Estimated by a model fitted to DFT

Within estimated r2SCAN+rVV10, Pm-3m NiAl(110) on P63/mmc Tb(10-11) is found to have a work per unit area to separate the interface into two free surfaces of 2.63 J m-2.
Within estimated r2SCAN+rVV10, I41md NbP(103) on P-62m TaN(11-20) is found to have a work per unit area to separate the interface into two free surfaces of 1.38 J m-2.
PtAl(100) on a V(100) substrate was studied in estimated r2SCAN+rVV10, where its work per unit area to separate the interface into two free surfaces equals 3.79 J m-2.
Within estimated r2SCAN+rVV10, K2S(110) on a CuAlS2(110) substrate is found to have a work per unit area to separate the interface into two free surfaces of 0.76 J m-2.
Within estimated r2SCAN+rVV10, WSi2(001) on a RbNdSe2(10-14) substrate (remark: this method failed a lab check: work of separation) is found to have a work per unit area to separate the interface into two free surfaces of 0.94 J m-2.
Within estimated r2SCAN+rVV10, K(111) on a V2GaC(0001) substrate is found to have a work per unit area to separate the interface into two free surfaces of 1.1 J m-2.
Within estimated r2SCAN+rVV10, MgAu(100) on a Ni2Si(001) substrate is found to have a work per unit area to separate the interface into two free surfaces of 2.6 J m-2.
Within estimated r2SCAN+rVV10, AgMg(110) on top of lithium niobate-structured LiNbO3(11−20) (remark: this method failed a lab check: a work of adhesion's change between two substrates) is found to have a reversible work per unit area to separate the interface into two free surfaces of 1.2 J m-2.
Within estimated r2SCAN+rVV10, WSe2(0001) on a RbGeI3(110) substrate is found to have a work per unit area to separate the interface into two free surfaces of 0.16 J m-2.
Within estimated r2SCAN+rVV10, Fe(110) on top of rock salt-structured HfN(001) (remark: this method has passed no lab check, and failed one on pairs that react) is found to have a reversible work per unit area to separate the interface into two free surfaces of 3.14 J m-2.
Within estimated r2SCAN+rVV10, hexagonal La(0001) on a PtSn2(111) substrate is found to have a work per unit area to separate the interface into two free surfaces of 2.27 J m-2.
Au(001) on Ti-ended Ti3AlC2(0001) (312 MAX structure) was studied in estimated r2SCAN+rVV10 (remark: this method has passed no lab check, and failed one on pairs that react), where its reversible work per unit area to separate the interface into two free surfaces equals 4.34 J m-2.
Within estimated r2SCAN+rVV10, Re(0001) on a ScGe(010) substrate is found to have a work per unit area to separate the interface into two free surfaces of 3.07 J m-2.
R3m NiS(02-21) on P-4m2 Ga2AsP(100) [zincblende (110)] was studied in estimated r2SCAN+rVV10 (remark: this method failed a lab check: work of separation), where its work per unit area to separate the interface into two free surfaces equals 1.15 J m-2.
Within estimated r2SCAN+rVV10, VIr3(110) on an YTaO4(010) substrate (remark: this method failed a lab check: work of separation) is found to have a work per unit area to separate the interface into two free surfaces of 1.37 J m-2.
TaN(10-10) [P-62m] on a NiTe2(0001) substrate was studied in estimated r2SCAN+rVV10, where its work per unit area to separate the interface into two free surfaces equals 1.9 J m-2.
Within estimated r2SCAN+rVV10, Pm-3m YB6(110) on Pnma CoB(210) is found to have a work per unit area to separate the interface into two free surfaces of 3.19 J m-2.
Bi2SiO5(110) on a CdP2(100) substrate was studied in estimated r2SCAN+rVV10, where its work per unit area to separate the interface into two free surfaces equals 0.82 J m-2.
Within estimated r2SCAN+rVV10, CaCrO4(100) on a RbLaO2(0001) substrate is found to have a work per unit area to separate the interface into two free surfaces of 0.5 J m-2.
F-43m AlSb(110) on R-3c LaAlO3(11-20) was studied in estimated r2SCAN+rVV10, where its work per unit area to separate the interface into two free surfaces equals 1.28 J m-2.
BiFeO3(11-20) on a KZnF3(110) substrate was studied in estimated r2SCAN+rVV10, where its work per unit area to separate the interface into two free surfaces equals 1.73 J m-2.
Within estimated r2SCAN+rVV10, bcc W(111) on a Si(100) substrate (remark: this method failed a lab check: work of separation) is found to have a work per unit area to separate the interface into two free surfaces of 4.26 J m-2.
V(111) on a Th(100) substrate was studied in estimated r2SCAN+rVV10, where its work per unit area to separate the interface into two free surfaces equals 3.2 J m-2.
Within estimated r2SCAN+rVV10, Al(001) on top of Al-terminated 211 MAX-structured Ta2AlC(0001) (remark: this method has passed no lab check, and failed one on pairs that react) is found to have a reversible work per unit area to separate the interface into two free surfaces of 2.51 J m-2.
Ag(001) on top of Si-terminated caesium chloride-structured RuSi(111) was studied in estimated r2SCAN+rVV10 (remark: this method has passed no lab check, and failed one on pairs that react), where its reversible work per unit area to separate the interface into two free surfaces equals 2.33 J m-2.
Ag2F(01-11) on a Ta6S(001) substrate was studied in estimated r2SCAN+rVV10, where its work per unit area to separate the interface into two free surfaces equals 3.4 J m-2.
AlB2-type YSi2(11-20) on a LaOF(101) substrate was studied in estimated r2SCAN+rVV10 (remark: this method failed a lab check: work of separation), where its work per unit area to separate the interface into two free surfaces equals 1.31 J m-2.
CoSi2(110) on a Mo(100) substrate was studied in estimated r2SCAN+rVV10, where its work per unit area to separate the interface into two free surfaces equals 4.57 J m-2.
Lu(0001) on a BaF2(110) substrate was studied in estimated r2SCAN+rVV10 (remark: this method failed a lab check: work of separation), where its work per unit area to separate the interface into two free surfaces equals 0.95 J m-2.
LaOCl(001) on a NdSe2(100) substrate was studied in estimated r2SCAN+rVV10, where its work per unit area to separate the interface into two free surfaces equals 0.83 J m-2.
YP(100) on a CuAlSe2(110) substrate was studied in estimated r2SCAN+rVV10 (remark: this method failed a lab check: work of separation), where its work per unit area to separate the interface into two free surfaces equals 0.94 J m-2.
HfB2(0001) on a TlBr(110) substrate was studied in estimated r2SCAN+rVV10 (remark: this method failed a lab check: work of separation), where its work per unit area to separate the interface into two free surfaces equals 1.72 J m-2.